Machine-learning estimates, not calculations

Compound & Symmetry & Case & Method & Result \\
\hline
Ga2O3 & - & 0 state of N interstitial, β-phase & surrogate r2SCAN & migration enthalpy 1.22 eV \\
wurtzite BeO & - & Br atom at an interstitial site [-1] & ML-r2SCAN & migration barrier 1.88 eV \\
ZrSiO4 & I41/amd & migration of interstitial Br, zircon-type, charge -1 & ML-predicted r2SCAN & migration barrier 0.14 eV \\
Si3N4 & P63/m & interstitial Fe diffusion, β-phase, charge +3 & surrogate r2SCAN & kinetic barrier to long-range diffusion 0.39 eV \\
ZrO2 & P21/c & interstitially diffusing S with charge 0, monoclinic & ML-r2SCAN & diffusion barrier 1.8 eV \\
GaP & - & N interstitial with charge 0, zinc-blende & ML-predicted r2SCAN & migration barrier 1.31 eV \\
GaSb & F-43m & Nb migration by the vacancy mechanism, zinc-blende, on Ga's site, paired with a vacancy of Ga, charge -2 & estimated r2SCAN & rate-limiting migration barrier 1.82 eV \\
4H-SiC & - & interstitial vanadium diffusion, charge state +3 & ML-estimated HSE & migration barrier 2.52 eV \\
ZnTe & - & Mo on interstitial sites, q = +3, zinc-blende & surrogate r2SCAN & migration barrier 1.38 eV \\
fluorite CaF2 & - & As interstitial carrying total charge +1 & ML-estimated r2SCAN & rate-limiting migration barrier 1.12 eV \\
In2O3 & Ia-3 & C(i)(-2), bixbyite & ML-predicted r2SCAN & migration barrier 1.88 eV \\
ZnO & - & vacancy-mediated Mn_Zn (V_Zn partner) in charge state -2, wurtzite & estimated r2SCAN & energy barrier for diffusion (excluding formation) 1.08 eV \\
BN & P63/mmc & Lu migration by the interstitial mechanism, hexagonal, charge +3 & ML-estimated HSE06 & rate-limiting migration barrier 0.86 eV \\
LiTaO3 & R3c & interstitial Ge [+2], rhombohedral & ML-predicted r2SCAN & activation energy for migration 1.72 eV \\
garnet Y3Al5O12 & - & interstitial Pd, q = +2 & ML-predicted r2SCAN & migration enthalpy 0.94 eV \\
TaN & P-6m2 & Cu migration by the vacancy mechanism, WC-type, on N's site, paired with a vacancy of N & surrogate r2SCAN & activation energy for migration 4.73 eV \\
HfZrO4 & Pc & Ar interstitial in the 0 charge state, ordered ferroelectric & estimated r2SCAN & energy barrier for diffusion (excluding formation) 1.44 eV \\
AlN & P63mc & Te on the N site paired with a N vacancy [+2], wurtzite & estimated r2SCAN & activation energy for migration 4.87 eV \\
rutile SnO2 & - & Ti(i) with charge +2 & estimated r2SCAN & hopping barrier for long-range diffusion 1.1 eV \\